Crystal  Space group  Theory  C13 [GPa]
Au4PdMg4  I4/mmm  ML-r2SCAN meta-GGA  93